# Output of a DFT surrogate for materials that may not exist (not calculations)

Calculations on NiSr₂TeO₆ (space group P2₁/c) with ML-r2SCAN+U shifted to the HSE06 gap yield a photon energy hν at the 10 per micron onset of direct absorption of 4.9 eV.
Calculations on Fr2NaGaP2 (space group Ibam) with ML-r2SCAN+rVV10 shifted to the HSE06 gap yield a photon energy hν at the 10 per micron onset of direct absorption of 2.6 eV.